Compound & Functional & Remark & Electron barrier height [eV] \\
\hline
GaN with an amorphous Al$_{0.7}$Nb$_{0.3}$O$_{1.8}$ overlayer & ML-r2SCAN with hybrid band edges & a learned potential made the glass; this method failed a lab check & 1.68 \\
Si with an amorphous IrO$_2$ overlayer & ML-r2SCAN with hybrid band edges, after melting in r2SCAN & this method failed a lab check & 0.72 \\
Ge with an amorphous Al$_{0.7}$Pr$_{0.3}$O$_{1.5}$ overlayer & ML-r2SCAN with hybrid band edges & a learned potential made the glass; this method failed a lab check; 4f levels left out & 2.88 \\
amorphous Sc0.8Ho0.2O0.91N0.39 on 4H-SiC & ML-r2SCAN with hybrid band edges & a learned potential made the glass; this method failed a lab check; 4f levels left out & 0.01 \\
1L-MoS$_2$ with an amorphous Y$_{0.7}$Si$_{0.3}$O$_{1.65}$ overlayer & ML-r2SCAN with hybrid band edges & a learned potential made the glass; this method failed a lab check & 3.33 \\
amorphous Nd0.9Ti0.1O1.55 on GaAs & ML-r2SCAN with hybrid band edges & a learned potential made the glass; this method failed a lab check; 4f levels left out & 1.91 \\
Si with an amorphous Ti$_{0.8}$Y$_{0.2}$O$_{1.9}$ overlayer & ML-r2SCAN with hybrid band edges & a learned potential made the glass; this method failed a lab check & 0.26 \\
4H-SiC with an amorphous Ta$_{0.8}$Zr$_{0.2}$O$_{2.4}$ overlayer & ML-r2SCAN with hybrid band edges & a learned potential made the glass; this method failed a lab check & 0.34 \\
amorphous Ge0.7Hf0.3O1.22N0.52 on 4H-SiC & ML-r2SCAN with hybrid band edges & a learned potential made the glass; this method failed a lab check & 0.11 \\
4H-SiC with an amorphous Ti$_{0.8}$Y$_{0.2}$O$_{1.9}$ overlayer & ML-r2SCAN with hybrid band edges & a learned potential made the glass; this method failed a lab check & -0.41 \\
Si with an amorphous Ta$_{0.8}$Nb$_{0.2}$O$_{2.5}$ overlayer & ML-r2SCAN with hybrid band edges & a learned potential made the glass; this method failed a lab check & 0.45 \\
Si with an amorphous Ca$_{0.9}$Dy$_{0.1}$O$_{1.05}$ overlayer & ML-r2SCAN with hybrid band edges & a learned potential made the glass; this method failed a lab check; 4f levels left out & 1.11 \\
amorphous P0.7Er0.3O2.2 on GaN & ML-r2SCAN with hybrid band edges & a learned potential made the glass; this method failed a lab check; 4f levels left out & 4.25 \\
4H-SiC with an amorphous Y$_{0.7}$Mg$_{0.3}$O$_{1.35}$ overlayer & ML-r2SCAN with hybrid band edges & a learned potential made the glass; this method failed a lab check & -0.01 \\
4H-SiC with an amorphous Ba$_{0.5}$Zn$_{0.5}$O$_{0.73}$N$_{0.18}$ overlayer & ML-r2SCAN with hybrid band edges & a learned potential made the glass; this method failed a lab check & -0.84 \\
amorphous Ho0.7Ba0.3O0.82N0.35 on GaN & ML-r2SCAN with hybrid band edges & a learned potential made the glass; this method failed a lab check; 4f levels left out & 0.63 \\